ML-r²SCAN+rVV10 gives Cr6Sn3Se10O5 (space group Fddd) a formation enthalpy of -1.13 eV per atom. ML-RPBE predicts that the ZrTiC2(10-14) surface (space group R-3m) has a RPBE adsorption energy of S of -1.21 eV. ML-r²SCAN gives Ti6MnBe4InOs2 (space group Cmmm) a ρ(300 K) of 54 μΩ-cm. ML-r²SCAN+rVV10 gives amorphous La83C17 at 2.154 g/cm³ (remark: a learned potential made the glass) an elastic modulus of 35.3 GPa. ML-r²SCAN gives the Y4TaC4(1 0 0) surface (space group C2/m) a surface energy of 1.02 J/m^2. ML-r²SCAN gives SrCsCu2Zn2 (space group Pmmm) a predicted electronic band gap of 0.00 eV. ML-r²SCAN+rVV10 with HSE06 band edges gives a film of ZnGa2S4(100) on KMgF3(110), fit 2 a valence band offset (ZnGa2S4 relative to KMgF3) of 3.39 eV. ML-r²SCAN+rVV10 with HSE06 band edges predicts that a film of hexagonal CdSe(10-10) on InN(11-20) has a valence band offset (CdSe relative to InN) of 0.22 eV. ML-r²SCAN+rVV10 gives In–Se–S glass (27 at.% In, 54 at.% Se and 19 at.% S) (remark: a learned potential made the glass) a ρ of 4.80 g/cm3. ML-r²SCAN predicts that the HfAs2O7(0 1 0) surface (space group Cc) has an ionization potential (IP) of 8.26 eV. ML-r²SCAN with HSE06 band edges gives O on N's site in BN (space group F-43m) (in the growth that favours it most) (remark: further charges may be stable) a defect formation energy with EF halfway between the VBM and CBM of 1.41 eV. ML-r²SCAN predicts that amorphous SiO2/HfO2 with an oxide layer of 75% Cs and 25% Al (remark: a learned potential made the glass; this method failed a lab check; the HfO2 is largely crystalline) has a threshold voltage shift of -1.750 V. ML-r²SCAN predicts that SrLa5Al3 (space group Cmme) has a bulk modulus K of 34.9 GPa. ML-r²SCAN+rVV10 on a learned potential's paths gives La migration by the vacancy mechanism in Na2La10CrHS18 (space group I-4) (charge: 2, path: the easiest) a migration barrier of 1.50 eV. ML-r²SCAN predicts that Al–S glass (29 at.% Al and 71 at.% S) (remark: a learned potential made the glass) has a static relative permittivity of 7.5. ML-r²SCAN predicts that MgZr6Al3N8 (space group Pm) has a bulk modulus K of 211 GPa. ML-r²SCAN predicts that amorphous Ta42Si39Y19 oxynitride with 40% N (remark: a learned potential made the glass) has a predicted bandgap with tail states of 2.65 eV. ML-r²SCAN predicts that the (011) surface of Ca2Pt2Ag (space group Immm) has an E_vac − EF of 3.38 eV. ML-HSE06 + spin-orbit coupling gives GaP/In0.25Al0.75As on GaAs(001) (remark: this method failed a lab check) a conduction band offset (In0.25Al0.75As relative to GaP) of 0.15 eV. ML-r²SCAN predicts that the Pd2Si/Ga2AsP(001) interface has a specific interfacial energy of 1.06 J/m^2. ML-HSE06 predicts that the Zn5Te4S(11-20) surface (space group R3m) (from the bulk band edges) has an ionization potential (IP) of 5.44 eV. ML-r²SCAN predicts that the (001) surface of La2PdRh2 (space group Cmce) has an E_vac − EF of 2.88 eV. ML-r²SCAN+rVV10 predicts that NiAl(110) on an orthorhombic BaTiO3(100) substrate (remark: this method failed a lab check) has a work of separation of 1.51 J/m^2. ML-r²SCAN+rVV10 with HSE06 band edges gives a film of BaZnO2(10-10) on TiO2(100) [P4_2/mnm] a valence band offset (BaZnO2 relative to TiO2) of 0.37 eV. ML-r²SCAN predicts that the BiPaO4(0 1 0) surface (space group Pnc2) (from the bulk band edges) has an ionization potential (IP) of 6.13 eV. ML-r²SCAN+rVV10 with HSE06 band edges gives a film of AgAlTe2(101) on Ga2AsP(112) [zincblende (110)] a valence band offset (AgAlTe2 relative to Ga2AsP) of -0.13 eV. ML-r²SCAN gives the CuInHfSe3(1 0 -1) surface (space group P2_1/m) a surface energy of 0.16 J/m^2. ML-r²SCAN+rVV10 predicts that Te9As6W9Se6S8 (space group Pnnm) (remark: without LO-TO splitting) has a highest phonon wavenumber at q = 0 (without LO–TO splitting) of 424 1/cm. ML-r²SCAN+rVV10 with HSE06 band edges gives the Zn(0001)–ML α-In2Se3 (tetrahedral In down) interface (remark: this method failed a lab check) an n-type SBH of 0.24 eV. ML-r²SCAN+rVV10 with HSE06 band edges predicts that a tin dopant on an arsenic site (Sn_As) in SbAs3Se6 (space group P2_1/m) (growth conditions most conducive to defect formation) (remark: further charges may be stable) has a defect formation energy with EF halfway between the VBM and CBM of 0.22 eV. ML-r²SCAN+U predicts that Fe7Mg3O15 (space group Cc) has a bulk modulus K of 162 GPa. ML-DD-RSH-CAM gives a carbon dopant on a phosphorus site (C_P) in CdP4 (space group P2_1/c) (remark: further charges may be stable) a transition level ε(0/-) measured from the VBM of 0.01 eV.